Surrogate-model predictions

PtSn2(110) [Fm-3m]/V3S(110) [I-42m] interface
functional: estimated r²SCAN+rVV10
work of separation: 2.06 J/m²

OsP2(101) [Pnnm]/CdSe(100) [F-43m] interface
functional: estimated r²SCAN+rVV10
work of separation: 1.4 J/m²

Nb2AlC(0001) [P6_3/mmc]/YB12(111) [Fm-3m] interface
functional: estimated r²SCAN+rVV10
work of separation: 8.29 J/m²

Fm-3m ZrO2(111) on Fm-3m ThO2(111)
functional: estimated r²SCAN+rVV10
work of separation: 1.06 J/m²

Ir(111) on ZrC(110) (rock salt structure)
functional: estimated r²SCAN+rVV10
remark: this method has passed no lab check, and failed one on pairs that react
work of separation: 4.89 J/m²

P4/mbm V3B2(100) on F-43m SiC(110)
functional: estimated r²SCAN+rVV10
remark: this method failed a lab check: work of separation
work of separation: 4.07 J/m²

La(111) [Fm-3m]/Hf3Te2(001) [I4/mmm] interface
functional: estimated r²SCAN+rVV10
work of separation: 1.34 J/m²

TiRe(110) [Pm-3m]/LaGa2(0001) [P6/mmm] interface
functional: estimated r²SCAN+rVV10
work of separation: 3.7 J/m²

Au(111) [Fm-3m]/Nb5Si3(110) [I4/mcm] interface
functional: estimated r²SCAN+rVV10
work of separation: 3.37 J/m²

BaMoO3(100) [Pm-3m]/Mn2Au(110) [I4/mmm] interface
functional: estimated r²SCAN+rVV10
work of separation: 1.96 J/m²

R-3m KHoS2(10-14) on Pn-3m Cu2O(110)
functional: estimated r²SCAN+rVV10
work of separation: 1.29 J/m²

P63/mmc Cd(0001) on P42/mnm Ti2N(110)
functional: estimated r²SCAN+rVV10
work of separation: 2.63 J/m²

TbHg(100) [Pm-3m]/Nb3Si2(111) [P4/mbm] interface
functional: estimated r²SCAN+rVV10
work of separation: 3.03 J/m²

TiO2(112) [I4_1/amd]/BeSe(110) [F-43m] interface
functional: estimated r²SCAN+rVV10
work of separation: 1.13 J/m²

GeO2(10-10) [P3_121]/AlP(110) [F-43m] interface
functional: estimated r²SCAN+rVV10
work of separation: 2.06 J/m²

MnPd(101) [P4/mmm]/B6As(01-12) [R-3m] interface
functional: estimated r²SCAN+rVV10
remark: this method failed a lab check: work of separation
work of separation: 2.71 J/m²

C2/c ZrMo2O8(001) on Fm-3m LaN(100)
functional: estimated r²SCAN+rVV10
work of separation: 1.07 J/m²

Nb3B2(110) [P4/mbm]/SnO2(100) [P4_2/mnm] interface
functional: estimated r²SCAN+rVV10
remark: this method failed a lab check: work of separation
work of separation: 4.69 J/m²

VB2(10-11) [P6/mmm]/CuAu(101) [P4/mmm] interface
functional: estimated r²SCAN+rVV10
work of separation: 2.48 J/m²

Cu2GeTe3(121) [Imm2]/MoS2(0001) [R3m] interface
functional: estimated r²SCAN+rVV10
remark: this method failed a lab check: work of separation
work of separation: 0.21 J/m²

Hf5Te4(110) [I4/m]/MgPd(111) [Pm-3m] interface
functional: estimated r²SCAN+rVV10
work of separation: 1.64 J/m²

P6/mmm SrPd5(0001) on P-6m2 NbN(10-10)
functional: estimated r²SCAN+rVV10
work of separation: 2.33 J/m²

YZn(100) [Pm-3m]/Co2FeAl(100) [Fm-3m] interface
functional: estimated r²SCAN+rVV10
work of separation: 3.61 J/m²

BaCu2O2(100) [I4_1/amd]/LaBO3(011) [Pnma] interface
functional: estimated r²SCAN+rVV10
work of separation: 1.38 J/m²